# Machine-learning estimates for real and hypothetical materials (not simulated directly)

## Na$_{2}$CaZn$_{2}$Se$_{4}$ (space group C2/m, no. 12)
ML-DFT-r2SCAN results
r2SCAN gap without the coupling: 2.18 eV

## CsMnHAs$_{3}$O$_{10}$ (space group C2/c, no. 15)
ML-DFT-HSE06 results
birefringence: 0.095

## SnGa$_{2}$ZnSe$_{6}$ (space group P1, no. 1)
ML-r2SCAN + spin-orbit coupling results
valence spin splitting coefficient α: 0.1355 eV Å

## BaCaLa2Si12Ir2Pt2 (space group P63/mmc)
ML-DFT-r2SCAN results
interband ε2 (3 eV): 15.7

## RbP$_{2}$AsO$_{8}$ (space group P-3, no. 147)
ML-r2SCAN + spin-orbit coupling results
r2SCAN gap with the coupling: 4.14 eV

## SrMnSi (space group P4/nmm, no. 129)
ML-DFT-r2SCAN results
log moment slope with log volume: 0.34

## SmAl5Zn5InGa4 (space group Fmm2)
ML-DFT-r2SCAN results
interband ε2 (1 eV): 88

## (001)-oriented Bi$_{2}$W$_{2}$O$_{5}$(WO$_{3}$)$_{2}$ surface (space group P2$_{1}$/c, no. 14), from the bulk band edges
ML-DFT-HSE06 results
electron affinity: 3.43 eV

## In$_{3}$AsO$_{6}$ (space group P2$_{1}$/m, no. 11)
ML-r2SCAN + spin-orbit coupling results
r2SCAN gap with the coupling: 1.92 eV

## Mn$_{4}$Al$_{6}$VPt$_{5}$ (space group C2/m, no. 12)
ML-DFT-r2SCAN results
Poisson ratio: 0.317

## ZnGa$_{2}$Se$_{2}$S$_{2}$ (space group P-42$_{1}$m, no. 113)
ML-DFT-HSE06 results
refractive index: 2.43

## In$_{2}$Rh$_{5}$Sb (space group Pbam, no. 55)
ML-DFT-r2SCAN results
daylight through a 10 nm film: 19.9 %

## Tb$_{2}$FePtRu$_{2}$ (space group Pmn2$_{1}$, no. 31)
ML-DFT-r2SCAN results
remark: 4f moments left out
size of the spin polarisation at Fermi level: 2.0 %

## (01-12)-oriented CuCoO$_{2}$ surface (space group R-3m, no. 166)
ML-r2SCAN+U results
estimated gap at face: 1.06 eV

## PbMgCdO$_{4}$ (space group Imma, no. 74)
ML-r2SCAN+rVV10 results
estimated gap slope with log volume: -2.81 eV

## Tl2RuF6 (space group P42/mnm)
ML-DFT-r2SCAN results
largest spin moment within a sphere: 1.18 μB

## Li$_{4}$MgNp$_{3}$N$_{8}$ (space group R-3m, no. 166)
ML-DFT-r2SCAN results
distance to the next valence band of its spin: 0.066 eV

## K$_{2}$SrAg$_{2}$F$_{8}$ (space group P-3m1, no. 164)
ML-DFT-r2SCAN results
plasmonic quality −ε1/ε2 at 633 nm: 1.09

## Sc$_{3}$TiNi$_{2}$AgIr (space group P4$_{2}$/m, no. 84)
ML-DFT-r2SCAN results
elastic constant (C44): 46.1 GPa

## LiMgPF$_{6}$ (space group P-31c, no. 163)
ML-r2SCAN+U results
isochoric specific heat at 298 K: 1.03 J/(g K)

## barium bismuth titanate (BaBi$_{4}$Ti$_{4}$O$_{15}$) (space group Cm, no. 8)
ML-r2SCAN shifted to the HSE06 gap results
refractive index at 589 nm (along c): 2.38

## LiEuO$_{2}$ (space group Pnma, no. 62)
ML-DFT-HSE06 results
estimated least direct gap: 3.21 eV

## Ca$_{3}$(SeO$_{4}$)(VO$_{3}$)$_{2}$ (space group P2$_{1}$, no. 4)
ML-DFT-r2SCAN results
vibrational free energy (298 K): 38 meV/atom

## Cs$_{3}$SiF$_{7}$ (space group P4/mbm, no. 127)
ML-DFT-r2SCAN results
elastic constant (C13): 19 GPa